About these data: all values are estimated by a machine-learned model of the named method and are neither calculated nor measured. Some random noise has been added.

[surrogate HSE06] The binding energy E<sub>b</sub> (neutral defects, energy released on pairing) for Ti on Ge's site next to interstitial O in diamond-cubic Ge (Fd-3m) is 1.6 eV.
Turning to Cu3Au (111) on AlF3 (10-10) with 3.3 hydrogen atoms per square nanometre where the two meet (remark: this method failed a lab check: a work of adhesion's change between two substrates), the surrogate r²SCAN+rVV10 work of separation (relaxed separated slabs minus the joined interface, per unit area, with the impurity on its preferred side) amounts to 0.42 J/m2.
The short answer is that the surrogate r²SCAN impurity-modified work of separation for a film of Au (111) on Ti-terminated TiB2 (0001) with boron at a dose of 3.6e14 cm^-2 at the interface (remark: not checked against measurements) is 4.0 J/m2.
For Ag_Zn–S_i in cubic SZn, the binding energy for neutral defects (positive means attraction) expected from surrogate HSE06 is 0.66 eV.
Surrogate HSE06 | a pair of adjacent defects in MoTe2 monolayer comprising an extra zirconium atom on the monolayer and one platinum atom in place of a host Te atom | pair binding strength (energy by which the neutral pair lies below its separate neutral constituents) | about 1.52 eV
When the Mo3Ge/Si (111) heterointerface hosting one zinc atom in an interstitial position (remark: an idealized interface) is treated with surrogate r²SCAN, the segregation energy (dopant energy at the best interface site minus that inside the semiconductor) is -2.5 eV.
In the surrogate r²SCAN+rVV10 description of Nb (110) deposited over sulfur impurities at 9.8e14 cm⁻² on HfN (110) (remark: this method has passed no lab check, and failed one on pairs that react), the work of separation (relaxed separated slabs minus the joined interface, per unit area, with the impurity on its preferred side) is 2.81 J/m2.
For the pair binding energy (energy of the isolated neutral defects minus that of the neutral pair) for substitutional beryllium on the W site directly beside a vacancy on the Se sublattice in WSe2 monolayer, the surrogate HSE06 value is 1.6 eV.
In the surrogate HSE06 description of a complex of P incorporated on the Zr sublattice and Ba incorporated on the Zr sublattice in ordered Hf0.5Zr0.5O2 (Pc, ordered alloy structure), the Eb (isolated defects minus complex) for neutral pair from neutral constituents is 5.67 eV.
